Surrogate-model predictions for possibly hypothetical materials (not calculations):

* CsAlAsP2O8(OH) [P21/c]: ML-r2SCAN electron DOS mass mde 0.74 m_e
* orthorhombic CdGeAsP [I2₁2₁2₁, orthorhombic]: ML-r2SCAN electron DOS mass mde 0.066 m_e
* CaSn2Ga2N4 [Cm]: ML-r2SCAN electron DOS mass mde 0.75 m_e
* orthorhombic SrLi₂CaAs₂O₈ [Pna2₁, orthorhombic]: ML-r2SCAN electron DOS mass mde 0.53 m_e
* RaGeSe2 [P21/m]: ML-r²SCAN+rVV10 electron DOS mass mde 1.02 m_e
* dioptase (CuSiO₃·H₂O): ML-r2SCAN electron DOS mass mde 18.3 m_e
* orthorhombic CsLuUS₅ [Cmcm, orthorhombic]: ML-r²SCAN+rVV10 electron DOS mass mde 9.6 m_e
* ZnCrSnO6 [P42nm]: ML-r²SCAN+U electron DOS mass mde 3.2 m_e
* triclinic Ba(NbF₆)₂ [P-1, triclinic]: ML-r²SCAN+rVV10 electron DOS mass mde 17.5 m_e
* monoclinic Hf₂Ge₈BiSO₂₁ [P2₁/c, monoclinic]: ML-r2SCAN electron DOS mass mde 4.1 m_e
* rhombohedral NbIn₄As₃O₁₂ [R3m, rhombohedral]: ML-r2SCAN electron DOS mass mde 2.8 m_e
* NaMgPaS4 [Imma]: ML-r2SCAN electron DOS mass mde 12.6 m_e
* monoclinic Ra₄NaLiRe₂N₈ [P2, monoclinic]: ML-r2SCAN electron DOS mass mde 1.25 m_e
* tetragonal SiS₂O₈ [I-4c2, tetragonal]: ML-r²SCAN+rVV10 electron DOS mass mde 0.60 m_e
* triclinic Y₃O₃ClF₂ [P-1, triclinic]: ML-r²SCAN+rVV10 electron DOS mass mde 1.18 m_e
* trigonal EuCoTeO₆ [P-31c, trigonal]: ML-r²SCAN+U electron DOS mass mde 14.8 m_e